Estimated by a model fitted to DFT

Ag(111)/rutile-structured SiO<sub>2</sub>(100) interface | ML-estimated r2SCAN+rVV10 (remark: this method failed a lab check: a work of adhesion's change between two substrates) | separation work: 0.45 J/m²
P42/mnm SnO2(110) on Fm-3m AgBr(110) | ML-estimated r2SCAN+rVV10 | ideal work of separation (W<sub>sep</sub>): 0.81 J/m²
film of NbPd<sub>3</sub>(112) (I4/mmm) on Cr<sub>2</sub>O<sub>3</sub>(01-12) (R-3c) | ML-estimated r2SCAN+rVV10 (remark: this method failed a lab check: work of separation) | ideal work of separation (W<sub>sep</sub>): 2.6 J/m²
film of MoC(11-20) (P-6m2) on Sr<sub>3</sub>BiN(110) (Pm-3m) | ML-estimated r2SCAN+rVV10 (remark: this method failed a lab check: work of separation) | ideal work of separation (W<sub>sep</sub>): 1.45 J/m²
film of In(110) (I4/mmm) on FeRh(100) (Pm-3m) | ML-estimated r2SCAN+rVV10 | ideal work of separation (W<sub>sep</sub>): 2.78 J/m²
film of MnPt(101) (P4/mmm) on YSi<sub>2</sub>(103) (I4<sub>1</sub>/amd) | ML-estimated r2SCAN+rVV10 | ideal work of separation (W<sub>sep</sub>): 2.79 J/m²
film of Cr<sub>2</sub>AlC(0001) (P6<sub>3</sub>/mmc) on SrIn<sub>2</sub>O<sub>4</sub>(100) (Pnma) | ML-estimated r2SCAN+rVV10 (remark: this method failed a lab check: work of separation) | ideal work of separation (W<sub>sep</sub>): 3.46 J/m²
Au(111)/corundum-structured In<sub>2</sub>O<sub>3</sub>(0001) interface | ML-estimated r2SCAN+rVV10 (remark: this method failed a lab check: a work of adhesion's change between two substrates) | separation work: 1.16 J/m²
film of La<sub>2</sub>Zr<sub>2</sub>O<sub>7</sub>(110) (Fd-3m) on Ca<sub>2</sub>Nb<sub>2</sub>O<sub>7</sub>(110) (Fd-3m) | ML-estimated r2SCAN+rVV10 | ideal work of separation (W<sub>sep</sub>): 2.63 J/m²
film of Nb<sub>5</sub>B<sub>6</sub>(010) (Cmmm) on LaNi<sub>2</sub>(100) (Fd-3m) | ML-estimated r2SCAN+rVV10 | ideal work of separation (W<sub>sep</sub>): 3.64 J/m²
film of NbGa<sub>3</sub>(101) (I4/mmm) on YTaO<sub>4</sub>(010) (P2/c) | ML-estimated r2SCAN+rVV10 (remark: this method failed a lab check: work of separation) | ideal work of separation (W<sub>sep</sub>): 0.86 J/m²
film of K<sub>2</sub>HgO<sub>2</sub>(001) (I4/mmm) on LiF(100) (Fm-3m) | ML-estimated r2SCAN+rVV10 | ideal work of separation (W<sub>sep</sub>): 0.26 J/m²
film of LaMg(110) (Pm-3m) on SrSe(100) (Fm-3m) | ML-estimated r2SCAN+rVV10 (remark: this method failed a lab check: work of separation) | ideal work of separation (W<sub>sep</sub>): 0.65 J/m²
film of Ti<sub>2</sub>AlN(0001) (P6<sub>3</sub>/mmc) on Bi<sub>4</sub>O<sub>7</sub>(010) (P-1) | ML-estimated r2SCAN+rVV10 (remark: this method failed a lab check: work of separation) | ideal work of separation (W<sub>sep</sub>): 3.8 J/m²
P63/mcm Hf5Si3(0001) on Cmcm AgCuS(001) | ML-estimated r2SCAN+rVV10 (remark: this method failed a lab check: work of separation) | ideal work of separation (W<sub>sep</sub>): 3.5 J/m²
film of LaMg<sub>2</sub>(111) (Fd-3m) on Y<sub>2</sub>C(0001) (R-3m) | ML-estimated r2SCAN+rVV10 | ideal work of separation (W<sub>sep</sub>): 1.87 J/m²
film of CaMg<sub>2</sub>As<sub>2</sub>(0001) (P-3m1) on CdP<sub>2</sub>(100) (Pna2<sub>1</sub>) | ML-estimated r2SCAN+rVV10 | ideal work of separation (W<sub>sep</sub>): 0.79 J/m²
film of MoP<sub>2</sub>(111) (Cmc2<sub>1</sub>) on Cs(111) (Im-3m) | ML-estimated r2SCAN+rVV10 | ideal work of separation (W<sub>sep</sub>): 0.86 J/m²
film of Mo<sub>2</sub>N(100) (I4<sub>1</sub>/amd) on CaCd<sub>2</sub>As<sub>2</sub>(0001) (P-3m1) | ML-estimated r2SCAN+rVV10 (remark: this method failed a lab check: work of separation) | ideal work of separation (W<sub>sep</sub>): 1.4 J/m²
film of CoAl(100) (Pm-3m) on V<sub>2</sub>C(110) (Pbcn) | ML-estimated r2SCAN+rVV10 | ideal work of separation (W<sub>sep</sub>): 5.97 J/m²
film of Rh(110) (Fm-3m) on BaSrTi<sub>2</sub>O<sub>6</sub>(100) (I4mm) [perovskite (110)] | ML-estimated r2SCAN+rVV10 (remark: this method failed a lab check: work of separation) | ideal work of separation (W<sub>sep</sub>): 1.71 J/m²
film of Pt<sub>3</sub>Si(11-1) (C2/m) on TiSi<sub>2</sub>(010) (Fddd) | ML-estimated r2SCAN+rVV10 | ideal work of separation (W<sub>sep</sub>): 3.87 J/m²
CuPd(110)/NaF(001) interface | ML-estimated r2SCAN+rVV10 (remark: this method failed a lab check: a work of adhesion's change between two substrates) | separation work: 0.48 J/m²
Ag(111)/ZnTiO<sub>3</sub>(10−14) interface | ML-estimated r2SCAN+rVV10 (remark: this method failed a lab check: a work of adhesion's change between two substrates) | separation work: 0.79 J/m²
film of NbC(100) (Fm-3m) on PtIn<sub>2</sub>(111) (Fm-3m) | ML-estimated r2SCAN+rVV10 | ideal work of separation (W<sub>sep</sub>): 1.39 J/m²
Fd-3m HfW2(100) on P4/mmm CoPt(101) | ML-estimated r2SCAN+rVV10 | ideal work of separation (W<sub>sep</sub>): 4.49 J/m²
Mg(0001)/Y<sub>2</sub>Si<sub>2</sub>O<sub>7</sub>(111) interface | ML-estimated r2SCAN+rVV10 (remark: this method failed a lab check: a work of adhesion's change between two substrates) | separation work: 0.68 J/m²
film of SrCN<sub>2</sub>(01-12) (R-3m) on ZrGeTe<sub>4</sub>(010) (Cmc2<sub>1</sub>) | ML-estimated r2SCAN+rVV10 | ideal work of separation (W<sub>sep</sub>): 0.28 J/m²
film of HfSi<sub>2</sub>(010) (Cmcm) on PbS(100) (Fm-3m) | ML-estimated r2SCAN+rVV10 (remark: this method failed a lab check: work of separation) | ideal work of separation (W<sub>sep</sub>): 1.73 J/m²
film of Cr<sub>2</sub>AlC(0001) (P6<sub>3</sub>/mmc) on SrSn(001) (Cmcm) | ML-estimated r2SCAN+rVV10 | ideal work of separation (W<sub>sep</sub>): 2.22 J/m²
P6/mmm NbB2(10-11) on Fm-3m Au(100) | ML-estimated r2SCAN+rVV10 | ideal work of separation (W<sub>sep</sub>): 2.64 J/m²
K2PtCl4(001)/BaS3(001) stack | ML-estimated r2SCAN+rVV10 | ideal work of separation (W<sub>sep</sub>): 0.22 J/m²